ML-r2SCAN gives Ga2NiY [Pnma, No. 62] a lowest plasma frequency of 2.28 eV.
ML-r2SCAN gives GaBe3Ti2 [R-3m, No. 166] a lowest plasma frequency of 3.36 eV.
ML-r2SCAN predicts that Sc2YBC3 [P31m, No. 157] has a lowest plasma frequency of 1.50 eV.
ML-r2SCAN predicts that Pt9Al12ScZrY2 [P4mm, No. 99] has a lowest plasma frequency of 2.27 eV.
ML-r2SCAN gives SnRh5Pd6 [Immm, No. 71] a lowest plasma frequency of 3.44 eV.
ML-r2SCAN predicts that Ga8ZnZr2 [P4/mmm, No. 123] has a lowest plasma frequency of 4.65 eV.
ML-r2SCAN predicts that Ti2ZnCa3 [Cmmm, No. 65] has a lowest plasma frequency of 1.36 eV.
ML-r2SCAN predicts that Zr5Si3SbP2S [Cm, No. 8] has a lowest plasma frequency of 1.73 eV.
ML-r2SCAN gives Zn2Ni2La3 [C2/m, No. 12] a lowest plasma frequency of 2.50 eV.
ML-r2SCAN gives AlNb2La [R-3m, No. 166] a lowest plasma frequency of 2.88 eV.
ML-r2SCAN gives TiWC2 [P63/mmc] a lowest plasma frequency of 1.09 eV.
ML-r2SCAN predicts that Mo2Zr3Ti2 [C2/m, No. 12] has a lowest plasma frequency of 2.89 eV.
ML-r2SCAN predicts that pentacopper silicide [Amm2, No. 38] has a lowest plasma frequency of 6.15 eV.
ML-r2SCAN predicts that Au6Ti2Hf [Immm, No. 71] has a lowest plasma frequency of 2.21 eV.
ML-r2SCAN predicts that AuNiY2B [P4/mmm, No. 123] has a lowest plasma frequency of 3.89 eV.
ML-r2SCAN predicts that LuZr2Si4Ni3Ge2 [Cmcm, No. 63] has a lowest plasma frequency of 1.95 eV.
ML-r2SCAN+rVV10 predicts that Sn4STe2Se [P2/m, No. 10] has a lowest plasma frequency of 0.81 eV.
ML-r2SCAN predicts that SnCo5Y12 [Immm, No. 71] has a lowest plasma frequency of 1.17 eV.
ML-r2SCAN gives TiHf3Si4 [Pm, No. 6] a lowest plasma frequency of 2.49 eV.
ML-r2SCAN gives Sc2AsSi2 [P-1, No. 2] a lowest plasma frequency of 2.47 eV.
ML-r2SCAN gives Pd5Ni7 [P4/mmm, No. 123] a lowest plasma frequency of 5.58 eV.
ML-r2SCAN gives SnFe2Pd [Cccm, No. 66] a lowest plasma frequency of 4.94 eV.
ML-r2SCAN gives Pt3ZrLa2Ge4 [P-4m2, No. 115] a lowest plasma frequency of 1.18 eV.
ML-r2SCAN predicts that Co3CrTi6As8 [P-62m, No. 189] has a lowest plasma frequency of 1.54 eV.